Provenance: each value below was estimated by a machine-learned model emulating the named method, and none was calculated or measured. Some random noise has been added.

Estimated pair binding energy for the first-neighbour pair formed by a single Si atom replacing O and substitutional Sn on the Ti site in anatase TiO2 (remark: all defects neutral) (surrogate HSE06): -0.1 eV.
Surrogate HSE06 puts the neutral-pair binding energy for one Ru atom in an interstitial position trapped at an empty O lattice site in tetragonal SrTiO3 at about 1.7 eV.
Surrogate HSE06 pairing energy (isolated neutral defects minus neutral pair, positive if bound) for Ru on the W sublattice as a nearest neighbour of a single Bi atom replacing Se in WSe2 (P63/mmc): about 0.9 eV.
The pair binding strength (energy by which the neutral pair lies below its separate neutral constituents) for substitutional Se on the N site as a nearest neighbour of Ru at a site normally held by Al in wurtzite AlN, according to surrogate HSE06, is about 2.09 eV.
As for the 1NN complex of the O vacancy with a single Bi atom replacing O in rutile TiO2 (remark: all defects neutral), the binding energy with surrogate HSE06 comes out at 2.5 eV.
For one Mg atom in place of a host Mo atom directly beside interstitial Nb in MoS2 (P63/mmc), we find the surrogate HSE06 neutral binding energy (referenced to the two isolated neutral defects, positive if pairing is favoured) to be about 4.51 eV.
The surrogate HSE06 value of the neutral-state binding energy for the H_O substitutional defect adjacent to Bi at a site normally held by O in Cu2O (Pn-3m) is about 0.5 eV.
For the Li-on-Zn substitution as a nearest neighbour of the Zr_i defect in ZnO (P63mc) (remark: all defects neutral), the pair binding energy at the surrogate HSE06 level of theory is 4.54 eV.
Next is a pair of adjacent defects in zinc-blende InP comprising one Sb atom in place of a host In atom and the Zr_i defect, where surrogate HSE06 puts the binding energy (drop in energy from two distant neutral defects to one neutral pair) at 1.2 eV.
